Estimates, from a fitted model

For each compound: ML-estimated fundamental gap [eV]; ML-estimated average volume per atom [Å³ per atom]
La$_{3}$Cu$_{0.8}$Mn$_{0.2}$SiS$_{7}$ 2.33 22.3
Pr3CoNiO7 1.48 12.25
CaMg$_{0.6}$Zn$_{1.4}$N$_{2}$ 2.27 12.58
Eu$_{2.7}$Cd$_{0.3}$Bi$_{4}$S$_{9}$ 1.16 25.5
CF$_{3.79}$Cl$_{0.21}$ 10.83 13.98
BaCuO$_{2}$ 1.38 16.12
NaGaS$_{2}$ 3.55 22.3
Cs2AgBiBr1.52I4.48 1.99 41.6
Sr$_{3}$FeP$_{2}$O$_{9}$ 3.12 13.21
Cs$_{2}$ZnSn$_{3}$O$_{8}$ 3.65 16.87
Rb$_{3}$Ta$_{2}$PS$_{11}$ (#9) 2.26 26.3
TlInS$_{0.96}$Te$_{1.04}$ (#166) 1.15 28.4
K$_{2}$ZnSn$_{2}$Se$_{5.8}$S$_{0.2}$ 1.96 29.8
Li$_{3}$Cu$_{2}$SbTe$_{6}$ 0.31 25.9
S$_{0.9}$Se$_{0.1}$ 2.42 25.6
Sr$_{3}$YbYTe$_{6}$ 1.28 34.2
Sr$_{2}$Mn$_{2}$Sb$_{2}$O 0.70 24.9
K$_{2}$LiVS$_{4}$ 2.19 25.3
ScNb2NO5 2.52 11.27
C2/c Mn2CoMoO6 1.86 11.71
ZnSb$_{2}$WO$_{7}$ 3.28 13.93
Al0.1Cd0.94Sb0.06Te0.9 1.41 32.7
Cs4HfPt2Cl16 2.20 29.7
Yb(SbSe$_{2}$)$_{2}$ 0.63 26.8
Mg$_{2.91}$SbZn$_{0.09}$N 1.04 16.65
K$_{2}$TiTl$_{2}$S$_{4}$ 2.20 28.2
Sn2.9Si0.1CrO6 2.20 15.01
Eu3GaNaSe11Si3 2.10 26.6
Ba$_{2}$ZnCu$_{2}$(SO)$_{2}$ 2.59 17.42
Sc$_{0.99}$Eu$_{0.01}$PO$_{4}$ 7.06 10.64
K$_{0.6}$Sr$_{0.998}$Ce$_{0.001}$PO$_{4.401}$ 7.08 13.69
InAgHg$_{2}$Se$_{4}$ 0.43 27.8